Estimates from a network trained on simulations for possibly hypothetical materials (not calculations):

1. K5LiCa3AlP5 (#35): ML-DFT-r2SCAN isotope-pure κ_ph at room temperature, averaged over directions (BTE, r2SCAN) 1.35 W m-1 K-1
2. Pr3Be2Cd9AsP10 (Imm2), temperature: 300: ML-DFT-r2SCAN isotope-pure κ_ph at room temperature, averaged over directions (BTE, r2SCAN) 1.73 W m-1 K-1
3. ScCoIrO6 (P42nm), at 300 K: ML-r2SCAN+U lattice thermal conductivity κ_pure of isotopically pure material 10.8 W m-1 K-1
4. SrGa2As2 (#194), T = 300 K: ML-r2SCAN+rVV10 lattice thermal conductivity κ_pure of isotopically pure material 7.8 W m-1 K-1